Surrogate-model predictions

When vacancy-assisted diffusion of substitutional zirconium on gallium sites in GaN (P6$_{3}$mc) (wurtzite, q=-2) is calculated with ML-estimated r2SCAN meta-GGA, the migration barrier is 2.4 eV.
We ran estimated HSE06 hybrid DFT on diffusion of interstitial bromine in GaP (F$\bar{4}$3m) (zinc-blende, q=-1) and found that its migration barrier is 0.95 eV.
When Si on Sn's site next to interstitial Na in rutile SnO2 (P42/mnm) is calculated with ML-estimated HSE06 hybrid DFT, the pairing energy for ($\mathrm{Si_{Sn}}$–$\mathrm{Na_{i}}$)$^{•}$ formed from $\mathrm{Si_{Sn}}^{×}$ + $\mathrm{Na_{i}}^{•}$ (positive if bound) is 0.35 eV.
We ran estimated HSE06 hybrid DFT on the vacancy-selenium pair ($\mathrm{V_{O}}$–$\mathrm{Se_{O}}$) in monoclinic HfO$_{2}$ and found that its pairing energy for E$_{F}$ at the CBM (positive if bound) is 0.92 eV.
We ran ML-estimated HSE06 hybrid DFT on the phosphorus-aluminum pair ($\mathrm{P_{Hf}}$–$\mathrm{Al_{Zr}}$) in HfZrO$_{4}$ (Pc) (compositionally ordered alloy) (remark: shallow levels aren't counted) and found that its transition level ε(0/2-) measured from the VBM is 4.44 eV.
When the yttrium-carbon pair ($\mathrm{Y_{Ge}}$–$\mathrm{C_{O}}$) in rutile GeO$_{2}$ (P4$_{2}$/mnm) is calculated with ML-HSE06 hybrid DFT (remark: shallow levels aren't counted), the transition level ε(+/0) measured from the VBM is 2.44 eV.
We ran ML-HSE06 hybrid DFT on Ba on Si's site next to interstitial O in α-quartz SiO2 (P3221) (remark: shallow levels aren't counted) and found that its transition level ε(-/2-) measured from the VBM is 4.33 eV.
When the carbon-germanium pair ($\mathrm{C_{i}}$–$\mathrm{Ge_{Al}}$) in wurtzite AlN is calculated with ML-HSE06 hybrid DFT, the pairing energy for E$_{F}$ at the CBM (positive if bound) is 0.55 eV.